All results below come from a machine-learned surrogate that estimates what the named method would give; none is a calculation or measurement. Some random noise has been added.

The entry for a nearest-neighbor Mo_Ge–H_Ge pair in Ge records the ML-estimated HSE06 hybrid DFT pairing energy (neutral pair from neutral constituents, > 0 is attractive) as about 1.68 eV.
For the interfacial segregation energy for the Ni_i defect at the interface that Si(110) forms with Y (remark: an idealized interface), the ML-estimated r2SCAN meta-GGA value is -1.5 eV.
Based on ML-estimated r2SCAN+rVV10, the relaxed separation work (lower of the values for leaving the impurity on the film or on the substrate) for In(101) on MgB2(10-11) with a sheet density of 1.2e15 sulfur atoms per cm² trapped beneath the film (remark: this method has passed no lab check, and failed one on pairs that react) is estimated at 1.6 J/m².
With the ML-estimated HSE06 hybrid DFT functional, the binding energy of the complex (positive = bound) for neutral pair from neutral constituents for the Re–As complex (Re_{Ti}–As_{O}) in rutile titanium dioxide works out to 0.4 eV.
Our ML-estimated r2SCAN meta-GGA estimate of the relaxed adhesion energy (work per area to split the interface, minimized over which surface keeps the impurity) for the Co(0001)/LiF(001) boundary decorated with silicon impurities at 7.9e14 cm⁻² (remark: not checked against measurements) is 0.3 J/m².
Next is interstitial Au next to interstitial B in monoclinic HfO2 (P21/c), where ML-estimated HSE06 hybrid DFT puts the E_bind for neutral pair from neutral constituents (isolated defects minus complex) at about 2.23 eV.
Using ML-estimated HSE06 hybrid DFT, we find that the binding energy of the complex (neutral pair from neutral constituents, positive means attraction) for a fluorine interstitial adjacent to a calcium-for-germanium substitution in zinc-blende SiGe (F-43m, atomically ordered alloy) is 2.2 eV.
The ML-estimated r2SCAN+rVV10 value of the relaxed separation work for a film of Sr(001) on YSi(010) with a sheet density of 1.3e15 silicon atoms per cm² at the interface (remark: this method has passed no lab check, and failed one on pairs that react) is 1.5 J/m².
With exchange and correlation described by ML-estimated r2SCAN meta-GGA, the best-site segregation energy (interface minus semiconductor interior) for the copper interstitial at the buried interface of Rh2Si (Co2Si type)-covered Si(110) (remark: an idealized interface) is about -1.4 eV.
Method: ML-estimated HSE06 hybrid DFT; property: binding energy E_b (> 0 is attractive) for neutral defects; structure: B on Zn's site next to interstitial Ni in ZnTe (F-43m); value: 1.1 eV.
Modelling the CoAl (CsCl type)/Si(100) heterointerface hosting the F_i defect (remark: an idealized interface) with ML-estimated r2SCAN meta-GGA, one finds that the interface segregation energy is -2.7 eV.
Here the work of separation (relaxed separated slabs minus the joined interface, per unit area, with the impurity on its preferred side) for an overlayer of Au(111) on BaSO4(100) with 4.3 atoms/nm² of boron at the buried interface (remark: not checked against measurements) is given by ML-estimated r2SCAN meta-GGA as 0.35 J/m².
The ML-estimated HSE06 hybrid DFT functional places the pair binding energy (positive means attraction) for neutral defects for vanadium in an interstitial position next to chlorine substituting for nitrogen in gallium mononitride (GaN) at about -0.21 eV.
[ML-estimated r2SCAN+rVV10] The work of separation after relaxation for La(111) deposited over nitrogen at a coverage of 1/4 ML on VB(101) (remark: this method has passed no lab check, and failed one on pairs that react) is about 2.7 J/m².
For reference, the ML-estimated r2SCAN meta-GGA bulk-to-interface transfer energy (dopant energy at the best interface site minus that in the semiconductor) for an interstitial nitrogen atom located at the Si(100)/GdSi2 boundary (remark: an idealized interface) is about -3.3 eV.
At the ML-estimated HSE06 hybrid DFT level, the binding energy (neutral defects, positive if bound) for a pair made of tantalum at an interstitial site and substitutional aluminum in diamond cubic Si (Fd-3m) is 1.9 eV.
The ML-estimated r2SCAN+rVV10 number for the relaxed work of separation (cost per unit area of detaching the film, with the impurity on the more favourable face) of RuAl(110) in contact with TaB(111) across an interface containing 5.9e14 nitrogen atoms per square centimetre (remark: this method has passed no lab check, and failed one on pairs that react) is about 3.08 J/m².
